Surrogate-model predictions for possibly hypothetical materials

Ni3AlTe2 (space group P6_3/mmc, No. 194) / ML-r2SCAN+rVV10 / predicted band gap: 0.00 eV
Y6Cu11O24(11-2) surface (space group P-1, No. 2) / ML-r2SCAN / ionization potential: 5.50 eV
Zr3Co8Al (space group R3m), (11-20) surface / ML-r2SCAN / surface energy per unit area: 2.35 J/m2
amorphous 54.3Al2O3–18.1La2O3–27.6HfO2 (mol%) / ML-r2SCAN with HSE06's shift (remark: a learned potential made the glass; this method failed a lab check) / predicted E_Tauc: 6.00 eV
Zr2MoC3(10-12) surface (space group P-3m1, No. 164) / ML-RPBE / Ead of H using RPBE: -0.28 eV
FrLiMnSe2 (space group I-4m2, No. 119), antisite Fr on the Li sublattice (Fr_Li) / ML-HSE06 (remark: further charges may be stable) / E(+1/0) - E_VBM: 0.57 eV
Ba2MgBiSb (space group Cmc2_1, No. 36), Ti atom occupying a Sb lattice site (Ti_Sb) / ML-HSE06 (remark: further charges may be stable) / E(+1/0) - E_VBM: 0.27 eV
TiMo3C4(10-10) surface (space group P-3m1, No. 164) / ML-r2SCAN / workfunction: 4.14 eV
Li4Ho3YTe8 (space group P3m1, No. 156) / ML-r2SCAN+rVV10 / bulk modulus B0: 34.5 GPa
SrAgSF(001) surface (space group P4/nmm, No. 129), from the bulk band edges / ML-r2SCAN / ionization potential: 5.32 eV
CuZnPS4 (space group I-4, No. 82), vacancy on the S sublattice (V_S) / ML-DD-RSH-CAM (remark: further charges may be stable) / E(0/−1) - E_VBM: 2.82 eV
Cu2CdSiTe2S2 (space group Fmm2, No. 42), Li atom occupying a Cd lattice site (Li_Cd), at the allowed chemical potentials that minimize its formation energy / ML-r2SCAN with HSE06 band edges (remark: further charges may be stable) / E_form (EF at midgap): -0.16 eV
junction between InxGa1−xAs (x = 0.6875) and Al0.5Ga0.5As0.25P0.75 on GaAs(110) / ML-HSE06+SOC (remark: this method failed a lab check) / valence-band offset (first layer minus the second layer): 0.82 eV
BeGeN2 (space group Pmc2_1, No. 26) / ML-r2SCAN / mean κ_lat at 300 K with no phonon–isotope scattering (r2SCAN phonon BTE): 117 W/(m K)
a-ZrO2 covered by Ti3Tl / ML-r2SCAN (remark: a learned potential made the glass) / rigid work of separation: 2.99 J/m2
Gd3CuSiS7 (space group P6_3, No. 173) / ML-r2SCAN / conduction-band effective mass: 1.32 m_0